- Sr5Ga6O14 [P21/c], Li on Sr's site: ML-HSE06 (remark: further charges may be stable) transition level above valence band (0/-1) 0.86 eV
- CuAu(101) on LiCl(110) (rock salt structure): ML-r²SCAN+rVV10 (remark: this method failed a lab check) work of separation 0.52 J/m²